Surrogate-model predictions

crystal & method & remark & work of separation [J/m²] \\
\hline
TiSe(10-10)/Nb$_{3}$Sn(110) interface & estimated r2SCAN+rVV10 & - & 2.79 \\
Sn(101)/LaB$_{6}$(111) interface & estimated r2SCAN+rVV10 & - & 0.98 \\
Cu$_{2}$O(110)/rhombohedral LaAlO$_{3}$(10-14) interface & estimated r2SCAN+rVV10 & - & 1.28 \\
bcc W(110)/TbHg(111) interface & estimated r2SCAN+rVV10 & - & 3.35 \\
Ti$_{5}$Al$_{2}$C$_{3}$(0001)/TbHg(100) interface & estimated r2SCAN+rVV10 & - & 3.17 \\
Ag(100)/perovskite CaSnO$_{3}$(010) interface & estimated r2SCAN+rVV10 & this method failed a lab check: work of separation & 1.26 \\
Co$_{2}$MnGa(100)/IrO$_{2}$(110) interface & estimated r2SCAN+rVV10 & - & 3.97 \\
InBi(001)/ThGe(100) interface & estimated r2SCAN+rVV10 & - & 0.85 \\
tetragonal MoO$_{2}$(100)/Cu$_{6}$Sn$_{5}$(001) interface & estimated r2SCAN+rVV10 & - & 0.83 \\
TaSi$_{2}$(0001)/LaZn(110) interface & estimated r2SCAN+rVV10 & - & 2.82 \\
WB(001)/MgAu(111) interface & estimated r2SCAN+rVV10 & - & 2.4 \\
ScAl$_{3}$(100)/Al(110) interface & estimated r2SCAN+rVV10 & - & 1.99 \\
Ti$_{2}$GaN(0001)/SrGa$_{4}$(103) interface & estimated r2SCAN+rVV10 & - & 3.12 \\
YRh$_{2}$(110)/Ba$_{2}$ZnN$_{2}$(001) interface & estimated r2SCAN+rVV10 & this method failed a lab check: work of separation & 1.89 \\
Ba$_{3}$V$_{2}$O$_{8}$(01-12)/AlP(110) interface & estimated r2SCAN+rVV10 & - & 1.26 \\
ZrTe$_{3}$(001)/Co$_{2}$B(101) interface & estimated r2SCAN+rVV10 & - & 1.57 \\
P42/mnm CoGa3(100) on P42/mnm MnO2(100) & estimated r2SCAN+rVV10 & this method failed a lab check: work of separation & 2.04 \\
ThIr$_{5}$(0001)/PtIn$_{2}$(111) interface & estimated r2SCAN+rVV10 & - & 3.09 \\
Pm-3m TiTc(100) on I4/m Nb5Se4(110) & estimated r2SCAN+rVV10 & - & 2.56 \\
Nb$_{3}$Ge(110)/Cr$_{2}$AlC(10-10) interface & estimated r2SCAN+rVV10 & - & 3.67 \\
interface between Os(0001) and IrO$_{2}$(100) & estimated r2SCAN+rVV10 & this method has passed no lab check, and failed one on pairs that react & 3.24 \\
interface between Cu$_{3}$Au(111) and NbC(001) & estimated r2SCAN+rVV10 & this method has passed no lab check, and failed one on pairs that react & 2.14 \\
Ca$_{4}$Bi$_{2}$O(001)/PbSe(100) interface & estimated r2SCAN+rVV10 & - & 0.59 \\
MnPt(110)/Zr$_{5}$Si$_{3}$(10-10) interface & estimated r2SCAN+rVV10 & - & 3.75 \\
I4/mmm TiAl3(001) on P63/mmc Be(10-10) & estimated r2SCAN+rVV10 & - & 3.36 \\
P-6m2 TaN(11-20) on I-42d CuInS2(101) & estimated r2SCAN+rVV10 & this method failed a lab check: work of separation & 2.33 \\
SiS$_{2}$(100)/rhombohedral LaAlO$_{3}$(0001) interface & estimated r2SCAN+rVV10 & - & 0.39 \\
CdZnTe$_{2}$(001) [zincblende (100)]/Ga$_{2}$AsP(001) [zincblende (100)] interface & estimated r2SCAN+rVV10 & - & 0.65 \\
OsP$_{2}$(101)/CuSbS$_{2}$(001) interface & estimated r2SCAN+rVV10 & - & 1.16 \\
Pnma TiB(001) on Pm-3m CsAu(100) & estimated r2SCAN+rVV10 & this method failed a lab check: work of separation & 1.58 \\
interface between Pt(001) and VC(001) & estimated r2SCAN+rVV10 & this method has passed no lab check, and failed one on pairs that react & 3.25 \\
NaO(10-10)/Zn$_{2}$SnO$_{4}$(010) [spinel (110)] interface & estimated r2SCAN+rVV10 & - & 1.8 \\